Machine-learning estimates, not calculations

cubic gallium arsenide, Cu_Ga–Ti_Ga complex; estimated hybrid DFT (HSE06) (remark: shallow levels aren't counted); Ec − ε(0/-1): 1.13 eV
monoclinic hafnium oxide, Vac_O–N_i complex; surrogate hybrid DFT (HSE06) (remark: shallow levels aren't counted); Ec − ε(+1/-1): 2.64 eV
β-gallium oxide, Al_Ga–N_O complex; estimated hybrid DFT (HSE06) (remark: shallow levels aren't counted); Ec − ε(+4/+3): 3.35 eV
w-aluminum nitride, Mo_Al–Vac_N complex; ML-hybrid DFT (HSE06) (remark: shallow levels aren't counted); Ec − ε(0/-1): 1.45 eV